Zn₈OSe₇ [F4̄3m, no. 216]
functional: ML-DFT-r2SCAN
mean linear thermal expansion at 300 K: 7.7 ppm/K